CoAl(110) on Al-ended LiAlO2(101) (γ-LiAlO2 structure) by ML-r²SCAN+rVV10 with HSE06 band edges => n-type SBH 3.0 eV
lanthanum oxybromide (001) covered by CuZn (110) by ML-r²SCAN+rVV10 with HSE06 band edges => n-type SBH 1.9 eV
Rh(111) on LiYF4(101) (scheelite structure) by ML-r²SCAN+rVV10 with HSE06 band edges => n-type SBH 4.6 eV
Al(111) on Ta3N5(110) (pseudobrookite structure) by ML-r²SCAN+rVV10 with HSE06 band edges => n-type SBH 0.2 eV
barium oxide (001) covered by cadmium (0001) by ML-r²SCAN+rVV10 with HSE06 band edges => n-type SBH 1.4 eV
magnesium gallate (001) covered by hafnium (0001) by ML-r²SCAN+rVV10 with HSE06 band edges => n-type SBH 0.7 eV
Pb(001) on LiAlO2(100) (γ-LiAlO2 structure) by ML-r²SCAN+rVV10 with HSE06 band edges => n-type SBH 2.4 eV
TiO2-terminated strontium titanate (001) covered by scandium trialuminide (111) by ML-r²SCAN+rVV10 with HSE06 band edges => n-type SBH 0.1 eV